# Neural-network predictions for known or invented materials

At the ML-r2SCAN with HSE06's shift level, a-MgO-Ta2O5 (molar ratio 87.6:12.4) (remark: a learned potential made the glass; this method failed a lab check) shows a predicted Tauc gap of 5.03 eV.
According to ML-r2SCAN with HSE06's shift, a-Se45Si24Ti22As9 (remark: a learned potential made the glass; this method failed a lab check) has a predicted Tauc gap of 1.72 eV.
At the ML-r2SCAN with HSE06's shift level, a-HfO2–Y2O3–SiO2 (76.9 mol% HfO2, 9.9 mol% Y2O3, 13.2 mol% SiO2) (remark: a learned potential made the glass; this method failed a lab check) shows a predicted Tauc gap of 5.61 eV.
At the ML-r2SCAN with HSE06's shift level, a-B2O3–In2O3–Al2O3–CaO (43.9 mol% B2O3, 16.7 mol% In2O3, 14.9 mol% Al2O3, 24.6 mol% CaO) (remark: a learned potential made the glass; this method failed a lab check) shows a predicted Tauc gap of 4.75 eV.
At the ML-r2SCAN with HSE06's shift level, amorphous Fe55Si45 oxynitride with 52% N (remark: a learned potential made the glass; this method failed a lab check) shows a predicted Tauc gap of 3.48 eV.
According to ML-r2SCAN with HSE06's shift, amorphous Ge46Ga14Se36Te4 (remark: a learned potential made the glass; this method failed a lab check) has a predicted Tauc gap of 0.67 eV.
According to ML-r2SCAN with HSE06's shift, a-SiO2-Li2O (molar ratio 90.1:9.9) (remark: a learned potential made the glass; this method failed a lab check) has a predicted Tauc gap of 7.29 eV.
At the ML-r2SCAN with HSE06's shift level, amorphous Sn59Si22W19 oxide (remark: a learned potential made the glass; this method failed a lab check) shows a predicted Tauc gap of 3.66 eV.
According to ML-r2SCAN with HSE06's shift, a-Te52Se41Ge7 (remark: a learned potential made the glass; this method failed a lab check) has a predicted Tauc gap of 0.76 eV.
According to ML-r2SCAN with HSE06's shift, a-ZnO-B2O3 (molar ratio 90.1:9.9) (remark: a learned potential made the glass; this method failed a lab check) has a predicted Tauc gap of 2.73 eV.
According to ML-r2SCAN with HSE06's shift, a-Te62Sn27Ga11 (remark: a learned potential made the glass; this method failed a lab check) has a predicted Tauc gap of 0.45 eV.
At the ML-r2SCAN with HSE06's shift level, a-HfO2–La2O3–BaO (76.7 mol% HfO2, 11.1 mol% La2O3, 12.2 mol% BaO) (remark: a learned potential made the glass; this method failed a lab check) shows a predicted Tauc gap of 5.49 eV.